Surrogate-model predictions

compound	method	remark	W_sep [J m-2]
tetragonal niobium phosphide (101) covered by hexagonal dysprosium (0001)	ML-predicted r2SCAN+rVV10	-	3.96
cubic lithium telluride (110) covered by half-Heusler NdPdBi (100)	ML-predicted r2SCAN+rVV10	-	0.66
trigonal Ni2In3 (01-11) covered by cubic cobalt monosilicide (100)	ML-predicted r2SCAN+rVV10	-	2.37
Fm-3m Li2Se(111) on P-62m CaAgAs(10-10)	ML-predicted r2SCAN+rVV10	-	0.94
tetragonal Pd4Se (001) covered by fcc copper (100)	ML-predicted r2SCAN+rVV10	-	3.39
rhombohedral NaInSe2 (10-14) covered by trigonal CaMg2Bi2 (0001)	ML-predicted r2SCAN+rVV10	-	0.67
Fd-3m YNi2(100) on P4/nmm HfSiS(001)	ML-predicted r2SCAN+rVV10	-	1.95
cubic CoGa (110) covered by orthorhombic scandium digermanide (021)	ML-predicted r2SCAN+rVV10	-	2.49
Pm-3m LuPd(110) on R-3m Sr2NBr(10-14)	ML-predicted r2SCAN+rVV10	this method failed a lab check: work of separation	0.89
tetragonal PdHg (110) covered by bcc potassium (110)	ML-predicted r2SCAN+rVV10	-	1.08
skutterudite iridium triantimonide (110) covered by trigonal Co2AlSi2 (11-20)	ML-predicted r2SCAN+rVV10	this method failed a lab check: work of separation	2.16
tetragonal InGaAs2 (100) [zincblende (110)] covered by B2 VTc (110)	ML-predicted r2SCAN+rVV10	this method failed a lab check: work of separation	2.86
I41/amd Mo2N(001) on Fm-3m KBr(100)	ML-predicted r2SCAN+rVV10	this method failed a lab check: work of separation	0.43
P-3m1 Ti2O(01-11) on Pm-3m TmAu(100)	ML-predicted r2SCAN+rVV10	-	2.79
TiSi2-type RuAl2 (001) covered by orthorhombic dimolybdenum carbide (010)	ML-predicted r2SCAN+rVV10	this method failed a lab check: work of separation	3.86
tetragonal BaNb7O9 (001) covered by L12 CuAu3 (100)	ML-predicted r2SCAN+rVV10	-	1.25
tetragonal PdHg (101) covered by rutile iridium oxide (100)	ML-predicted r2SCAN+rVV10	-	1.44
tetragonal germanium dioxide (100) covered by rhombohedral LiPb (10-11)	ML-predicted r2SCAN+rVV10	this method failed a lab check: work of separation	1.2
hexagonal hafnium diboride (10-11) covered by hexagonal terbium (0001)	ML-predicted r2SCAN+rVV10	-	3.52
cubic barium zirconate (100) covered by tantalum nitride (11-20) (P-62m)	ML-predicted r2SCAN+rVV10	this method failed a lab check: work of separation	1.59
orthorhombic PbBi2S4 (001) covered by L21 Co2FeAl (110)	ML-predicted r2SCAN+rVV10	this method failed a lab check: work of separation	2.1
cubic niobium-tin (110) covered by fcc aluminum (111)	ML-predicted r2SCAN+rVV10	-	4.34
rhombohedral molybdenum disulfide (0001) covered by cubic iron (100)	ML-predicted r2SCAN+rVV10	this method failed a lab check: work of separation	1.71
cubic ScPt3 (100) covered by cubic Co2MnGa (100)	ML-predicted r2SCAN+rVV10	-	5.44